Rough figures, taken from calculations and perturbed at random.

For the Ni host with Te solute at T = 800 K, the approximate r²SCAN GB segregation energy at the energetically preferred site is about -1.02 eV.
Within approximate HSE06, the E_CBM - E(+2/+1) for the F–Zr complex (F_O–Zr_Y) in cubic Y2O3 (Ia-3) comes to about 1.5 eV.
When substitutional P on Si site 1 (3 Co and 2 Si neighbors) in layer 1 of the a-Co0.50Si0.50/Si interface (sample 1) is treated with approximate HSE06 + spin-orbit coupling, the electron barrier height shift is about 0.0 eV.
Method: approximate r²SCAN; property: dopant energy when replacing gallium in the seventh atomic layer on the GaAs side, referenced to the principal interface site; structure: substitutional Zn on the Al or Ga site at the Al0.25Ga0.75As/GaAs(001) heterointerface (1.56 x 10^14 cm^-2); value: 0.0 eV.
